NaLiIn2Te4 (I-4) by ML-r²SCAN+rVV10 (remark: without LO-TO splitting) => ω_max(Γ) 293 cm⁻¹